{"formula": "MoO6Sr2V", "sg": "I4/m", "xc": "ML-HSE06", "site magnetic moment (max.) [μB]": 1.2}
{"formula": "CoGaLa8N2", "sg": "Cmme", "xc": "ML-r2SCAN", "magnetisation μ0M [T]": 0.02}